Machine-learning estimates, not calculations

{"formula": "InGaZnO4", "sg": "P2/m", "case": "O atom at an interstitial site beside Zr replacing a Zn atom, an ordered alloy", "xc": "ML-HSE06", "remark": "shallow levels aren't counted", "ε(+2/0) measured down from the conduction band edge [eV]": 1.23}
{"formula": "4H-SiC", "case": "nearest-neighbour pair of one In atom in place of a host C atom and a single Cl atom replacing C", "xc": "surrogate HSE06", "binding energy when E_F lies at the conduction band's bottom [eV]": 0.18}
{"formula": "wurtzite BeO", "sg": "P63mc", "case": "nearest-neighbor pair of substitutional In on the Be sublattice and substitutional Ca on the Be sublattice", "xc": "ML-HSE06", "remark": "shallow levels aren't counted", "E_C − ε(-1/-3) [eV]": 0.45}
{"formula": "cubic BN", "case": "Si_B-Co_i complex", "xc": "ML-estimated HSE06", "binding energy with the Fermi level at the valence band's top [eV]": -1.63}
{"formula": "c-In2O3", "case": "Br at an O site next to substitutional Ti on the In sublattice", "xc": "ML-estimated HSE06", "equilibrium binding energy at the host's own trapped hole's level [eV]": -0.59}
{"formula": "wurtzite ZnO", "case": "nearest-neighbour pair of the Ti-on-Zn substitution and the Mo-on-Zn substitution", "xc": "surrogate HSE06", "remark": "shallow levels aren't counted", "location of ε(+4/+3) above the valence band edge [eV]": 0.99}
{"formula": "C", "sg": "Fd-3m", "case": "Ge on C's site next to interstitial vanadium (V, which isn't a vacancy)", "xc": "surrogate HSE06", "remark": "shallow levels aren't counted", "transition level above valence band (0/-1) [eV]": 4.43}
{"formula": "2H-WSe2", "sg": "P63/mmc", "case": "Ca on W's site next to interstitial W", "xc": "surrogate HSE06", "binding energy for all-neutral constituents [eV]": 3.31}
{"formula": "zinc-blende GaP", "case": "interstitial N atoms, q = -1", "xc": "ML-predicted r2SCAN", "rate-limiting migration barrier [eV]": 1.45}
{"formula": "θ-Al2O3", "case": "Mn interstitial beside N in place of one O atom", "xc": "ML-HSE06", "E_B (neutral) [eV]": 3.07}
{"formula": "GeO2", "case": "Mo atom at an interstitial site in the +2 charge state, α-quartz", "xc": "surrogate r2SCAN", "migration barrier [eV]": 1.14}
{"formula": "TaC", "case": "I(Ta) diffusing via V(Ta), rock-salt", "xc": "surrogate r2SCAN", "migration barrier [eV]": 4.72}
{"formula": "alpha-quartz SiO2", "sg": "P3221", "case": "As on Si's site next to K on Si's site", "xc": "ML-HSE06", "binding energy of the complex formed via As_Si(+1) + K_Si(-2) → As_Si–K_Si(-1) [eV]": 2.56}
{"formula": "beta-Ga2O3", "sg": "C2/m", "case": "single Ga atom replacing O directly beside one C atom in place of a host O atom", "xc": "ML-estimated HSE06", "fixed-charge binding energy for C_O(0) + Ga_O(+1) → C_O–Ga_O(+1) [eV]": 2.25}
{"formula": "zinc-blende SiGe", "case": "complex of a hydrogen interstitial defect and a vanadium-on-silicon substitution, ordered arrangement of the alloy atoms", "xc": "ML-estimated HSE06", "binding energy (positive if they attract) (vanadium_Si(-1) + H_i(+1) → vanadium_Si–H_i(0)) [eV]": 1.03}
{"formula": "wurtzite AlN", "case": "carbon on the aluminum site paired with a missing aluminum atom", "xc": "ML-HSE06", "fixed-charge binding energy for C_Al(+1) + v_Al(-3) → C_Al–v_Al(-2) [eV]": 2.64}